Estimates for ideal, clean interfaces

ML-estimated r2SCAN+rVV10 gives tetragonal Ta2Si(112)/hexagonal Pm(0001) an ideal work of separation of 3.13 J/m^2. ML-estimated r2SCAN+rVV10 gives orthorhombic CoGe2(201)/Th3P4-type Th3Sb4(110) (remark: this method failed a lab check: work of separation) an ideal work of separation of 1.59 J/m^2. ML-estimated r2SCAN+rVV10 gives β-Ta2N(10-10)/monoclinic NbSb2(001) an ideal work of separation of 3.48 J/m^2. ML-estimated r2SCAN+rVV10 predicts that the TiSi-ended Mn5Si3-structured Ti5Si3(0001)–Ni(001) interface (remark: this method has passed no lab check, and failed one on pairs that react) has an ideal work of separation of 4.44 J/m^2.